According to ML-r2SCAN, Hf₂Sn₂N (space group P3̄m1) has a Drude plasma frequency of 5.35 eV.

According to ML-r2SCAN, SrPd5Si2 (space group Immm) has a Drude plasma frequency of 4.07 eV.

At the ML-r2SCAN level, Y₁₁Au₄In₉ (space group Cmmm) shows a Drude plasma frequency of 2.72 eV.

At the ML-r2SCAN level, HRhSe4 (space group C2/m) shows a Drude plasma frequency of 1.73 eV.